Estimates, from a fitted model

# ML-estimated highest optical phonon frequency [cm⁻¹]
La8CuPd3O16 is 597
CaIr0.63Pt0.37O3 (Cmcm) is 693
Rb2IrBr6 is 229
FePdO2 (R-3m, No. 166) is 682
Rb4HgAs2 is 243
BaO12SeSr3Ta2 is 910
Pr3Br3O2 is 420
MnNiO2 is 418
Ta3Cl8 is 420
Ge0.82Mg0.18 is 286
CsTeCN is 2231
Na2O5 is 1162
Al4EuFe3O12 is 797
Rb4CoWEu8N8Cl3 is 596
Ir0.67Te1.26S0.74 is 337
B2Te2O is 1506